Surrogate-model predictions

Formula & Space group & Case & Theory & Result \\
\hline
4H-silicon carbide & - & complex of a Mo atom occupying a Si lattice site and a N atom occupying a C lattice site & ML-HSE06 & binding energy (positive if they attract) (Mo_Si(+1) + N_C(+1) → Mo_Si–N_C(+2)) -0.2 eV \\
HfO2 & P21/c & C migration by the vacancy mechanism, monoclinic, on O's site, paired with a vacancy of O, charge -2 & ML-HSE06 & migration barrier 3.41 eV \\